Surrogate-model predictions

ML-estimated r2SCAN+rVV10 predicts that Sr₂Nb₅O₉(001) (P4/mmm) on top of Ba₂ZnO₃(001) (C2/c) (remark: this method failed a lab check: work of separation) has a work per unit area to separate the interface into two free surfaces of 1.41 J/m^2.
ML-estimated r2SCAN+rVV10 gives the quartz-structured SiO₂(0001)/Sc(0001) interface (remark: this method failed a lab check: a work of adhesion's change between two substrates) a reversible work per unit area to separate the interface into two free surfaces of 0.39 J/m^2.
ML-estimated r2SCAN+rVV10 gives MgB₂(10-11) (P6/mmm) on top of TaRu(101) (P4/mmm) a work per unit area to separate the interface into two free surfaces of 4.56 J/m^2.
ML-estimated r2SCAN+rVV10 gives ZrGe₂(010) (Cmcm) on top of SrTe(100) (Fm-3m) (remark: this method failed a lab check: work of separation) a work per unit area to separate the interface into two free surfaces of 0.69 J/m^2.
ML-estimated r2SCAN+rVV10 predicts that MgO(100) (Fm-3m) on top of SrS₂(112) (I4/mcm) has a work per unit area to separate the interface into two free surfaces of 0.62 J/m^2.
ML-estimated r2SCAN+rVV10 predicts that Ru₂Si(010) (Pnma) on top of RbTbSe₂(10-14) (R-3m) (remark: this method failed a lab check: work of separation) has a work per unit area to separate the interface into two free surfaces of 1.27 J/m^2.
ML-estimated r2SCAN+rVV10 predicts that SrF₂(110) (Fm-3m) on top of Ca₃WO₆(10-1) (P2₁/c) has a work per unit area to separate the interface into two free surfaces of 1.11 J/m^2.
ML-estimated r2SCAN+rVV10 predicts that YGe₃(001) (Cmcm) on top of Pb(111) (Fm-3m) has a work per unit area to separate the interface into two free surfaces of 1.14 J/m^2.
ML-estimated r2SCAN+rVV10 gives PtSb(10-11) (P6₃/mmc) on top of TaSe₃(10-1) (P2₁/m) a work per unit area to separate the interface into two free surfaces of 0.6 J/m^2.
ML-estimated r2SCAN+rVV10 predicts that Fm-3m ThN(111) on P63mc AlN(0001)B (remark: this method failed a lab check: work of separation) has a work per unit area to separate the interface into two free surfaces of 3.18 J/m^2.
ML-estimated r2SCAN+rVV10 gives the PtSi(210)/Pt(001) interface (remark: this method has passed no lab check, and failed one on pairs that react) a reversible work per unit area to separate the interface into two free surfaces of 3.67 J/m^2.
ML-estimated r2SCAN+rVV10 gives Bi₃Se₄(0001) (R-3m) on top of SrSe(100) (Fm-3m) (remark: this method failed a lab check: work of separation) a work per unit area to separate the interface into two free surfaces of 0.27 J/m^2.